Learned estimates of DFT results for real and hypothetical materials

We ran ML-r²SCAN on Ba1 Ca1 Sn1 (#189) and found that its product of resistivity and electron mean free path along the least favourable axis is 893 ×10⁻¹⁶ Ω m².
We ran ML-r2SCAN+rVV10 on C26H39F2DyN2Ag4 (#5) (remark: 4f levels left out) and found that its predicted direct gap E_g^dir is 3.17 eV.
When CrO(Se2O5)(SeO3) (Cc) is calculated with ML-r2SCAN with spin–orbit coupling, the spin-splitting parameter α of the conduction band is 0.0657 eV Å.
We ran ML-HSE06 with spin–orbit coupling on the InAlAs (In content 87.5%)–InAsP (P content 50%) heterointerface, strained to GaAs0.3125Sb0.6875 (001) and found that its predicted bandgap of In0.875Al0.125As is 0.59 eV.
When Ag1 Au1 Ca1 Ge1 Se4 (#5) (temp. 300 K) is calculated with ML-r2SCAN+rVV10, the phononic thermal diffusivity is 0.334 mm²/s.
When B1 O9 Te1 Y3 (#173) is calculated with ML-r²SCAN, the lattice vibrational free energy at 298 K is 55 meV/atom.
We ran ML-r²SCAN on Ni5 Zr1 (#191) and found that its E is 244 GPa.
We ran ML-r2SCAN+rVV10 on ZnIn2TeSe3 (P1) and found that its stiffness coefficient c66 is 28.5 GPa.
When Ca2 Cl1 Cu1 O2 (#166) is calculated with ML-r²SCAN, the electron density-of-states effective mass is 2.42 m₀.
We ran ML-r2SCAN with HSE06 band edges on the point defect N_S in Cd1 S1 (#225) (in the growth limit that most favours this defect) (remark: further charges may be stable) and found that its E_form at the VBM (q = +2) is 2.07 eV.
When ordered Zr0.5Ti0.5Te3 (#6) is calculated with ML-r2SCAN+rVV10, the stiffness coefficient c66 is 24.3 GPa.
We ran ML-r²SCAN on Ge2 Mo1 N4 (#187) and found that its predicted volume deformation potential of the band gap a_V is -1.04 eV.